Output of a DFT surrogate for real and hypothetical materials (not simulated directly).

When the (10-10) surface of BaPrTi6RhO16 [P63/mmc] (from the bulk band edges) is calculated with ML-HSE06 hybrid DFT (remark: 4f levels left out), the electron affinity is 3.3 eV.
We ran ML-HSE06 hybrid DFT on the Na<sub>2</sub>C<sub>2</sub> (116) surface [Immm] (from the bulk band edges) and found that its electron affinity is 1.1 eV.
We ran ML-HSE06 hybrid DFT on the (001) surface of In2Sn2O5 [C2/m] (from the bulk band edges) and found that its electron affinity is 3.8 eV.
When the NaPO<sub>3</sub> (010) surface [Amm2] (from the bulk band edges) is calculated with ML-r2SCAN meta-GGA, the electron affinity is 2.3 eV.
We ran ML-HSE06 hybrid DFT on the SrCaRuF<sub>8</sub> (10-10) surface [P321] (from the bulk band edges) and found that its electron affinity is 5.0 eV.
When the ordered CdSe<sub>0.2</sub>S<sub>0.8</sub> (100) surface [I-4m2] (from the bulk band edges) is calculated with ML-r2SCAN+rVV10, the electron affinity is 4.8 eV.
We ran ML-HSE06 hybrid DFT on the Y<sub>2</sub>S<sub>3</sub> (100) surface [Pbca] (from the bulk band edges) and found that its electron affinity is 4.4 eV.
When the RbYSe<sub>2</sub> (10-11) surface [R-3m] (from the bulk band edges) is calculated with ML-HSE06 hybrid DFT, the electron affinity is 1.9 eV.